## triclinic intermetallic Ca4Sc2Ga7Pd5 in No. 1
ML-r2SCAN results
energy of formation: -0.7 eV/atom

## monoclinic intermetallic Mg3Ag8 in No. 12
ML-PBEsol results
energy of formation: -0.1 eV/atom

## tetragonal lanthanum aluminum tungsten nitride La2AlWN5 in No. 135
ML-r2SCAN results
energy of formation: -1.3 eV/atom

## rhombohedral Cs3(B12H12)Br in No. 166
ML-r2SCAN results
energy of formation: -0.5 eV/atom